Estimated by a model fitted to DFT

1. NbGa3(001) grown on BaPdS2(010): ML-r2SCAN+rVV10 (remark: this method failed a lab check: work of separation) ideal work of separation 0.94 J/m2
2. ScPd3(110) grown on RuO2(100): ML-r2SCAN+rVV10 ideal work of separation 3.13 J/m2
3. cubic CdSe(100) grown on Ba2CaWO6(001): ML-r2SCAN+rVV10 ideal work of separation 1.09 J/m2
4. Ir2Si(010) grown on ScRh3(100): ML-r2SCAN+rVV10 ideal work of separation 4.54 J/m2
5. Pm-3n V3Sb(111) on P-62m CaAgP(10-10): ML-r2SCAN+rVV10 (remark: this method failed a lab check: work of separation) ideal work of separation 2.75 J/m2
6. Ru5Si3(100) grown on In(101): ML-r2SCAN+rVV10 ideal work of separation 2.86 J/m2
7. TaSi2(0001) grown on MgAg(110): ML-r2SCAN+rVV10 ideal work of separation 2.39 J/m2
8. Fd-3m Ge(100) on P21/c NdS2(100): ML-r2SCAN+rVV10 ideal work of separation 1.08 J/m2
9. C2/c Li3TaO4(001) on Pmmm KAuO2(010): ML-r2SCAN+rVV10 ideal work of separation 0.28 J/m2
10. AgCl(100) grown on cubic ZnS(110): ML-r2SCAN+rVV10 ideal work of separation 0.47 J/m2
11. P6/mmm VB2(10-11) on I4/mmm WSi2(101): ML-r2SCAN+rVV10 ideal work of separation 2.75 J/m2
12. BeO(0001)B grown on InGaSb2(100) [zincblende (110)]: ML-r2SCAN+rVV10 ideal work of separation 0.49 J/m2
13. CoPt(101) grown on LaMg(111): ML-r2SCAN+rVV10 ideal work of separation 3.37 J/m2
14. LaRu2(111) grown on Pd2Si(11-21): ML-r2SCAN+rVV10 ideal work of separation 2.94 J/m2
15. R-3m NaYS2(0001) on R-3 CrGeTe3(0001): ML-r2SCAN+rVV10 ideal work of separation 0.34 J/m2
16. CoGa(110) grown on SrPd5(10-10): ML-r2SCAN+rVV10 ideal work of separation 3.3 J/m2
17. Fm-3m Pt(110) on P63mc CuI(0001)B: ML-r2SCAN+rVV10 (remark: this method failed a lab check: work of separation) ideal work of separation 1.44 J/m2
18. Pt3Ge2(001) grown on SbI3(0001): ML-r2SCAN+rVV10 (remark: this method failed a lab check: work of separation) ideal work of separation 0.36 J/m2
19. TaAs(001) grown on Pd4S(001): ML-r2SCAN+rVV10 ideal work of separation 4.41 J/m2
20. HfTe2(0001) grown on V3Si(111): ML-r2SCAN+rVV10 ideal work of separation 1.97 J/m2
21. P-3m1 PtTe2(0001) on R-3 La4Ti3O12(01-12): ML-r2SCAN+rVV10 (remark: this method failed a lab check: work of separation) ideal work of separation 0.43 J/m2
22. P63/mmc Nb2AlC(0001) on Fm-3m Cu(100): ML-r2SCAN+rVV10 ideal work of separation 4.34 J/m2
23. LaCu2(10-11) grown on Ho(0001): ML-r2SCAN+rVV10 ideal work of separation 2.41 J/m2
24. P63/mmc Mg(0001) on Pm-3m LaMg(111): ML-r2SCAN+rVV10 ideal work of separation 1.39 J/m2
25. Mg4Ta2O9(0001) grown on KLaS2(0001): ML-r2SCAN+rVV10 ideal work of separation 0.71 J/m2
26. Hf(0001) grown on Nb6C5(11-1): ML-r2SCAN+rVV10 ideal work of separation 5.11 J/m2
27. P6422 TaSi2(0001) on P-31m PbSb2O6(11-20): ML-r2SCAN+rVV10 (remark: this method failed a lab check: work of separation) ideal work of separation 2.72 J/m2
28. Ta2N(0001) grown on NbRuSb(110): ML-r2SCAN+rVV10 (remark: this method failed a lab check: work of separation) ideal work of separation 4.18 J/m2
29. ErMg(111) grown on Sr2Ge(100): ML-r2SCAN+rVV10 (remark: this method failed a lab check: work of separation) ideal work of separation 1.4 J/m2
30. I41/amd YSi2(101) on Pna21 ZnGeN2(010): ML-r2SCAN+rVV10 (remark: this method failed a lab check: work of separation) ideal work of separation 2.08 J/m2
31. V(100) grown on BaAgSb(10-10): ML-r2SCAN+rVV10 (remark: this method failed a lab check: work of separation) ideal work of separation 1.34 J/m2
32. Fd-3m YIr2(110) on Pm-3n Nb3Au(100): ML-r2SCAN+rVV10 ideal work of separation 4.86 J/m2